Learned estimates of DFT results.

SrTa2Ga4Ni3O15 (P1), neutral Ga vacancy, Ga-rich | ML-r2SCAN meta-GGA | E_form: 7.07 eV
yttrium gallium garnet (Y3Ga5O12), Ge(Ga) | an ML model of the study of a defect (r²SCAN, against HSE06's band edges) (remark: further charges may be stable) | defect formation energy E_f (EF at midgap, most favorable chemical potentials): -0.96 eV